Learned estimates of DFT results for materials that may not exist

ML-r²SCAN+rVV10 with HSE06 band edges run on Rb₂SnCl₆(100) deposited on SnO₂(100) finished: valence band offset ΔEv (positive if lower in SnO₂) = 1.31 eV
ML-HSE run on Tl₂CdGeSe₄ (space group I-42m) finished: estimated energy band gap = 1.14 eV
ML-r²SCAN+rVV10 with HSE06 band edges run on Na₂LaAcS₄ (space group P2/m), O incorporated on the S sublattice, in the growth that favours it most (remark: further charges may be stable) finished: E_form (EF at midgap) = 0.90 eV
ML-r²SCAN+rVV10 with HSE06 band edges run on cubic La₂O₃(110) deposited on InPS₄(100) finished: valence band offset ΔEv (positive if lower in InPS₄) = 0.58 eV
ML-r²SCAN run on BaCo₃Ga₂ (space group Cmcm) finished: E_form = -0.11 eV per atom
ML-r²SCAN run on Zr2TiMoAu2 (space group P-4m2), (110) surface finished: specific surface energy = 1.91 J m-2
ML-r²SCAN+rVV10 run on Mg₃Mn₂(CN₂)₅ (space group C2/m) finished: electron effective mass = 1.98 m₀
ML-r²SCAN+rVV10 run on ML HfS₂ supported on Ir(111) finished: unrelaxed separation energy per unit area = 1.37 J m-2
ML-r²SCAN+rVV10 run on hafnium strontium niobium oxide glass (Sr/(Hf+Sr+Nb) = 0.06, Nb/(Hf+Sr+Nb) = 0.05) (remark: a learned potential made the glass) finished: tensile modulus = 139 GPa
ML-r²SCAN+rVV10 run on Si(100)/NbP(001) stack, fit 3 (remark: this method failed a lab check) finished: work of separation W_sep = 3.71 J m-2
ML-r²SCAN run on non-crystalline WTi (atomic ratio W:Ti = 80:20) (remark: a learned potential made the glass) finished: formation energy E_f = 0.33 eV per atom
ML-r²SCAN+rVV10 run on Ba(OH)N·4H₂O (space group P-1) (remark: without LO-TO splitting) finished: highest-frequency Γ mode without LO–TO splitting = 3775 cm^-1
ML-r²SCAN+rVV10 run on P-3m1 SnS2(0001) on P63mc AlN(0001)B, fit 2 (remark: this method failed a lab check) finished: work of separation W_sep = 0.80 J m-2
ML-r²SCAN+rVV10 with HSE06 band edges run on indium monoselenide (InSe) (space group C2/m), interstitial H, in the growth that favours it most (remark: further charges may be stable) finished: E_form (EF at midgap) = 1.51 eV
ML-r²SCAN+rVV10 run on P42/mnm MgF2(100) on P-3m1 La2O3(0001) (remark: this method failed a lab check) finished: work of separation W_sep = 1.02 J m-2
ML-HSE06 + spin-orbit coupling run on In₀.₅Al₀.₂₅Ga₀.₂₅As–In₀.₄₃₇₅Al₀.₅₆₂₅As₀.₆₂₅P₀.₃₇₅ heterointerface, pseudomorphic on GaAs₀.₅₆₂₅Sb₀.₄₃₇₅(001) (remark: this method failed a lab check) finished: conduction band offset ΔEc (positive if lower in In₀.₅Al₀.₂₅Ga₀.₂₅As) = 0.50 eV
ML-r²SCAN run on NdGaSbHO₅ (space group P-42₁m), neutral O vacancy, O-rich finished: E_f = 3.43 eV
an ML model of a calculation of effective masses (r²SCAN on HSE06's structure, without spin-orbit coupling) run on CuGa₃P₂Se₂ (space group C2) finished: ⟨mh*⟩ = 0.56 m₀
ML-r²SCAN with hybrid band edges run on a-Ti₀.₆Ga₀.₄O₁.₈ gate dielectric on InGaAs₂ (remark: a learned potential made the glass; this method failed a lab check) finished: conduction-edge offset (Ti₀.₆Ga₀.₄O₁.₈ minus InGaAs₂) = 1.73 eV
ML-HSE run on ordered SrMg₀.₅Zn₁.₅Al₄Fe₂O₁₂ (space group P-1) finished: estimated energy band gap = 3.96 eV
ML-r²SCAN run on AgTe₅(010) slab (space group Cmcm) finished: specific surface energy = 0.13 J m-2
ML-r²SCAN run on YIrH₆ (space group P31m) finished: hole effective mass mp* = 0.99 m₀
ML-HSE run on LaSmSe3 (space group Pnma) (remark: 4f levels left out) finished: estimated energy band gap = 1.02 eV
ML-r²SCAN+rVV10 on a learned potential's paths run on Y₆Be₂CoBi₅ (space group C2/m), vacancy-mediated Bi self-diffusion, path: the easiest finished: activation energy for migration = 1.72 eV
ML-r²SCAN+rVV10 run on two-layer NaPd₂O₄(OH) (remark: this method failed a lab check) finished: ideal work of separation = 0.569 J m-2
ML-r²SCAN+U run on ordered Zr₀.₇₅Ti₀.₂₅Ni₂O₄ (space group P-6m2) finished: estimated energy band gap = 2.30 eV
ML-r²SCAN run on Sc₄Nb₂Al₃C₃ (space group C2/c), neutral Al vacancy, Al-rich finished: E_f = 2.33 eV
ML-r²SCAN+rVV10 with HSE06 band edges run on Zn2TeSe (space group P-4m2), Ni on Zn's site (remark: further charges may be stable) finished: acceptor ionization energy (0/−1) = 1.37 eV
ML-r²SCAN run on Ca₂ZnF₈ (space group C2/m) (remark: without LO-TO splitting) finished: highest-frequency Γ mode without LO–TO splitting = 543 cm^-1
ML-r²SCAN run on YRhPdSi₂ (space group I-4m2) finished: shear modulus = 70 GPa
ML-r²SCAN+rVV10 with HSE06 band edges run on Fe₄N(110) on top of MgO(100), fit 2 (remark: this method failed a lab check) finished: n-type Schottky barrier height = 2.93 eV
ML-r²SCAN run on Rb₂RuBr₆ (space group P2₁/c) finished: electron effective mass = 8.4 m₀